Machine-learning estimates, not calculations

| Crystal | Method | Remark | Work of separation [J/m2] |
|---|---|---|---|
| MgTe2(100) covered by TaMoN(001) | estimated r2SCAN+rVV10 | this method failed a lab check: work of separation | 0.89 |
| P63/mmc Ta2AlC(0001) on Fm-3m TaN(100) | estimated r2SCAN+rVV10 | - | 4.09 |
| CuPd(110) on PbO(001) (litharge structure) | estimated r2SCAN+rVV10 | this method failed a lab check: a work of adhesion's change between two substrates | 1.14 |
| Sr3P2O8(0001) covered by NiMnSb(111) | estimated r2SCAN+rVV10 | this method failed a lab check: work of separation | 0.84 |
| MgO(100) covered by Li2CeP2(10-11) | estimated r2SCAN+rVV10 | - | 0.56 |
| RbGeI3(110) covered by tetragonal YSi2(001) | estimated r2SCAN+rVV10 | this method failed a lab check: work of separation | 0.31 |
| P-31c Ti6O(0001) on P212121 GeF2(101) | estimated r2SCAN+rVV10 | this method failed a lab check: work of separation | 3.36 |
| ferroelectric orthorhombic ZrO2(100) covered by MgSiN2(010) | estimated r2SCAN+rVV10 | - | 3.02 |